# Approximate values from a learned model

ML-r2SCAN+rVV10 run on double-layer GaSiTe (remark: this method failed a lab check) finished: W_sep = 0.255 J m-2
ML-r2SCAN+rVV10 run on monoclinic Al8FeCu3Rh4 [P21] finished: enthalpy of formation = -0.65 eV per atom
ML-r2SCAN and r2SCAN+rVV10 run on monoclinic AgAlTeS [Cc] finished: static dielectric constant κ = 8.9
ML-vdW-DF3-opt2 run on Nd2ZnC [C2/m], (40-3) surface finished: work function = 2.98 eV
ML-r²SCAN run on triclinic Zr3O7 [P-1] finished: shear modulus μ = 69 GPa
an ML model of a learned potential run on a-Se-As-S (33 at.% As and 12 at.% S, balance Se) finished: mass density (ρ) = 4.00 g/cm^3
ML-PBEsol with spin–orbit coupling run on tetragonal hafnium monoboride [I41/amd] finished: room-temperature resistivity = 21.6 micro-ohm cm
ML-r²SCAN run on tetragonal La4CuIn3 [P4/mmm] finished: predicted VBM–CBM gap = 0.00 eV
ML-r2SCAN+rVV10 with HSE06 band edges run on trigonal GeO2(10-11) with a cubic Xe(110) overlayer finished: valence band offset ΔEv (positive if lower in GeO2) = 2.02 eV
ML-DD-RSH-CAM run on Zn2LuO2N [Cmc21], O on N's site (remark: further charges may be stable) finished: transition level ε(1+/0) measured from the VBM = 3.70 eV
ML-r2SCAN with HSE06 band edges run on Cu2HgGeSeS3 [Cm], Li on Hg's site (remark: further charges may be stable) finished: transition level ε(0/1-) measured from the VBM = 0.03 eV
ML-r²SCAN run on MgPtO2 [R-3m] finished: room-temperature resistivity = 7.1 micro-ohm cm